Estimates, from a fitted model

# ML-estimated out-of-plane lattice constant [ångströms]; ML-estimated room-temperature thermal conductivity [W/m·K]; ML-estimated melting point [K]
Ce0.5Y0.5Co3B2 (P6/mmm) is 4.03 22 1914